Rough figures, taken from calculations and perturbed at random

monoclinic HfO2 (space group P21/c), Al on Hf's site next to Ta on Hf's site / approximate HSE06 / +1/0 thermodynamic level below the CBM 4.85 eV